Output of a DFT surrogate (not simulated directly):

ML-DFT-r2SCAN gives a dilute Al solute in Cr [Im-3m] a dissolution energy from the elemental solute of -0.40 eV.